Surrogate-model predictions

| Compound | Space group | System | Theory | Remark | Result |
|---|---|---|---|---|---|
| monoclinic HfO2 | - | F_O-Nb_Hf pair | estimated HSE06 | - | binding energy in the neutral charge state 1.45 eV |
| 4H-SiC | - | Se on Si's site next to interstitial H | ML-estimated HSE06 | - | binding energy with pair and constituents neutral 1.94 eV |
| ZnO | P63mc | Ga in interstitial configuration in charge state +1, wurtzite | ML-r2SCAN | - | activation energy for migration 0.94 eV |
| bixbyite In2O3 | - | interstitial Mo atom in the +3 charge state | ML-predicted r2SCAN | - | migration barrier 1.76 eV |
| silicon | - | interstitial K next to interstitial Na | ML-HSE06 | - | energy gain upon K_i(+1) + Na_i(+1) + e⁻ → K_i–Na_i(+1) -0.25 eV |
| zinc-blende GaAs | F-43m | Si on the As sublattice adjacent to Te at a site normally held by As | ML-HSE06 | - | binding energy evaluated at the valence band's top 0.28 eV |
| InGaAs2 | P-4m2 | migration of interstitial Hf, ordered zinc-blende, charge +1 | estimated r2SCAN | - | migration barrier 1.17 eV |
| wurtzite GaN | - | interstitial Cu atom immediately neighbouring an empty N lattice site | estimated HSE06 | shallow levels aren't counted | location of ε(+3/+2) above the valence band edge 0.02 eV |
| wurtzite AlN | - | single Zn atom replacing Al immediately neighbouring Ni at a site normally held by Al | ML-predicted HSE06 | shallow levels aren't counted | location of ε(0/-1) above the valence band edge 1.04 eV |
| Hf0.5Zr0.5O2 in hafnia's polar orthorhombic form, with Hf and Zr in alternate (001) planes | - | single Ta atom replacing Hf immediately neighbouring the Si-on-Zr substitution | estimated HSE06 | - | energy released by the reaction Si_Zr(0) + Ta_Hf(+1) → Si_Zr–Ta_Hf(+1) 0.34 eV |
| bulk hexagonal BN | - | C on N's site next to Li on B's site | ML-estimated HSE06 | shallow levels aren't counted | E(+1/0) − E_VBM 1.56 eV |
| InP | - | Ni(i) in charge state 0, zinc-blende | estimated r2SCAN | - | hopping barrier for long-range diffusion 0.74 eV |
| ZrO2 | P21/c | interstitial Zn atoms in charge state +2, monoclinic | estimated r2SCAN | - | activation energy for migration 2.15 eV |
| litharge-type SnO | - | Cl substituting for O adjacent to substitutional W on the Sn site | ML-HSE06 | shallow levels aren't counted | +3/+1 ionization level above the VBM 0.17 eV |
| rutile GeO2 | - | Sr_Ge-Ti_Ge pair | surrogate HSE06 | shallow levels aren't counted | transition level above valence band (+1/0) 0.43 eV |
| α-Al2O3 | - | complex of a C_i interstitial and interstitial H | estimated HSE06 | - | binding energy with pair and constituents neutral 3.13 eV |